Machine-learning estimates, not calculations

[ML-HSE06] wurtzite GaN, complex of I on the N sublattice and a single La atom replacing Ga at nearest-neighbour separation: energy gain upon I_N(0) + La_Ga(0) → I_N–La_Ga(0) = 0.34 eV
[ML-HSE06] MgO (Fm-3m), Ca_Mg substitutional defect next to one As atom in place of a host Mg atom: binding energy at E_F = mid-gap = 0.2 eV